Within ML-r2SCAN+rVV10, NaAgAs2S4 in No. 82 is found to have a predicted band gap of 1.59 eV.
Within ML-r2SCAN, Cs3Na(SeO3)2 in No. 164 is found to have a mean electron effective mass of 2.02 electron masses.
Within ML-r2SCAN, largely disordered Zr3Rh on amorphous SiO2 (remark: a learned potential made the glass; this method failed a lab check) is found to have an effective work function of 3.55 eV.
R32 Ni3S2(10-11) covered by Fm-3m Ag(110) was studied in ML-r2SCAN+rVV10 (remark: this method failed a lab check), where its work of separation equals 1.50 J/m².
MnAlZn12Au2 in C2221 was studied in ML-r2SCAN, where its formation energy equals -0.08 eV per atom.
Interstitial oxygen (O_i) diffusion in Ba2TiO4 in No. 128 (path: the easiest) was studied in ML-r2SCAN+rVV10 on a learned potential's paths, where its migration barrier equals 0.75 eV.
PuMnAl2 in No. 63 was studied in ML-r2SCAN, quasi-harmonic to first order, where its mean linear thermal expansion at 300 K by r2SCAN equals 15.2 10⁻⁶/K.
The (010) surface plane of BaScAlCdSb2O2 in No. 44 was studied in ML-r2SCAN, where its surface energy equals 0.60 J/m².
Ag2NpO4 in C2/m was studied in ML-r2SCAN, where its mean electron effective mass equals 4.7 electron masses.
Within ML-r2SCAN+U+rVV10, the (110) surface plane of Tl2MoBr6 in No. 87 is found to have an ionization potential of 6.33 eV.
Within ML-r2SCAN+rVV10, amorphous Si-Al-O-N (cation ratio Si:Al = 63:37, N/(N+O) = 0.05) (remark: a learned potential made the glass) is found to have a formation energy of -2.90 eV/atom.
The (20-3) surface plane of La5Al4 in No. 12 was studied in ML-r2SCAN, where its surface energy equals 0.91 J/m².
Within ML-r2SCAN, WMoO6 in No. 38 is found to have a mean electron effective mass of 0.54 electron masses.
Within an ML model of the study of a defect (r2SCAN, against HSE06's band edges), arsenic substituting for tellurium (As_Te) in BaBTe2 in No. 122 (remark: further charges may be stable) is found to have a defect's formation energy in mid-gap, under the growth that favours it of 0.99 eV.
LiSm2Ir2 in No. 71 was studied in ML-PBEsol, where its formation energy equals -0.54 eV per atom.
Within ML-r2SCAN+rVV10 with HSE06 band edges, a F-43m ThNiSn(110)/I-42d ZnSnP2(110) junction is found to have a valence offset (film less substrate) of 0.51 eV.
Within ML-r2SCAN, the (01-13) surface plane of Zr2C in No. 164 is found to have a work function of 3.35 eV.
Within ML-r2SCAN, Sc2VC3 in No. 55 is found to have a plasma frequency of 2.73 eV.
Within ML-r2SCAN+U, La2ZnCoO6 in R-3 is found to have a hole mass of 1.56 m_e.
The (110) surface of Cs2PbBr4F2 in I4/mmm was studied in an ML model of the study of adsorption in HSE06 (starting from r2SCAN's structures), where its adsorption energy of S by HSE06 equals 1.29 eV.
amorphous La68Ti20Bi12 oxide was studied in ML-r2SCAN+rVV10 (remark: a learned potential made the glass), where its density equals 6.23 g/cm³.
R-3m Bi(01-12) on Pnna GeAsSe(001) was studied in ML-r2SCAN+rVV10 with HSE06 band edges (remark: this method failed a lab check), where its electron barrier equals 0.55 eV.
Ba3Pu2O5S2 in No. 139 was studied in ML-PBEsol+U (remark: without LO-TO splitting), where its highest zone-center phonon frequency equals 594 cm⁻¹.
TiTa4W in No. 12 was studied in ML-r2SCAN, where its plasma frequency equals 5.52 eV.